ML-r2SCAN+D3 gives melt-quenched amorphous Ge0.04Si0.08Te0.88 (remark: a learned potential made the glass) a formation energy of 0.09 eV/atom.

an ML model of a dielectric-dependent hybrid + SOC predicts that the interface of La0.5Y0.5Al0.75In0.25O3 with PbTiO3 grown on NaNb0.25Sb0.75O3(001) (remark: this method failed a lab check) has an electron barrier from the first layer into the second of -3.12 eV.

ML-r2SCAN+rVV10 predicts that MgGa2Te4 in I-4 has a hole mass of 0.68 m_e.

ML-r2SCAN+rVV10 predicts that melt-quenched amorphous Al0.65P0.35O1.85 (remark: a learned potential made the glass) has a Young's modulus of 95 GPa.

ML-r²SCAN gives cubic Pd6Sn4Sr in F-43m a phonon-limited resistivity at 300 K of 58 μΩ cm.

ML-r²SCAN gives Bi and V on each other's sites in AgBi2VO6 in R3 (charge: 0) an energy to exchange two nearby atoms of 1.33 eV.

ML-PBEsol gives orthorhombic C2Cr6Ir2N3 in Immm a shear modulus of 189 GPa.

ML-r²SCAN predicts that the CaZr/amorphous HfSiO4 interface (remark: a learned potential made the glass) has a unrelaxed work of separation of 2.66 J/m².

ML-r2SCAN+U gives triclinic CrO6SbSn in P-1 (remark: without LO-TO splitting) a highest zone-center phonon of 771 cm⁻¹.

ML-r2SCAN+U predicts that orthorhombic AgMn2O4 in Fdd2 has a hole mass of 3.3 m_e.

ML-r²SCAN gives a (0001)-oriented surface of rhombohedral CuK7Ni2Si11Te3 in R-3 a surface energy of 0.23 J/m².

ML-r2SCAN+rVV10 with HSE06 band edges predicts that the Ta(110)–1L HfSe2 interface (remark: this method failed a lab check) has an electron barrier of 0.30 eV.

ML-HSE06 + SOC gives the interface of GaAs1−xPx (x = 0.125) with InxAl1−xP (x = 0.375) grown on GaAs(001) (remark: this method failed a lab check) an electron barrier from the first layer into the second of -0.03 eV.

ML-r²SCAN predicts that rhombohedral Ca2LaN2Na5 in R-3m has a shear modulus of 7.8 GPa.

an ML model of a dielectric-dependent hybrid + SOC gives the interface of CaxPb1−xSnO3 (x = 0.5) with PbTiO3 grown on La0.5Bi0.5Al0.75Sc0.25O3(001) (remark: this method failed a lab check) a hole barrier from the first layer into the second of -0.34 eV.

ML-r²SCAN predicts that a film of ZrPt3 on β-Ga2O3(001) has an interface energy of 0.95 J/m².